A fitted model's guesses for possibly hypothetical materials (not calculations).

crystal	functional	valence-band offset (BaAgSb minus BaSnO₃) [eV]
film of BaAgSb(0001) (P6₃/mmc) on BaSnO₃(110) (Pm3̄m)	ML-r2SCAN+rVV10 with HSE06 band edges	3.33